Compound; Space group; Functional; Plasma frequency [eV]
triclinic Ag4Bi3InTe8; #2; ML-r²SCAN; 0.9
Hf12Nb2B5Se17; R-3m; ML-r2SCAN+rVV10; 1.8
orthorhombic LaAgAl2Si; #44; ML-r²SCAN; 3.0
triclinic Al15AgPd2; #2; ML-r²SCAN; 6.3